Machine-learning estimates, not calculations

{"formula": "sinoite (Si2N2O)", "case": "I occupying one N site next to C occupying one N site", "xc": "estimated HSE06", "remark": "shallow levels aren't counted", "+1/-1 thermodynamic level below the CBM [eV]": 2.36}
{"formula": "monoclinic HfO2", "case": "P_O-Li_i complex", "xc": "ML-HSE06", "remark": "shallow levels aren't counted", "E(+2/0) − E_VBM [eV]": 2.26}
{"formula": "monoclinic ZrO2", "case": "complex of a W_Zr substitution and a Cl_i interstitial", "xc": "ML-HSE06", "energy gain upon W_Zr(+1) + Cl_i(0) → W_Zr–Cl_i(+1) [eV]": 0.46}
{"formula": "GaSb", "case": "Ca substituting Ga and migrating via a Ga vacancy with charge -2, zinc-blende", "xc": "ML-estimated HSE06", "migration enthalpy [eV]": 2.02}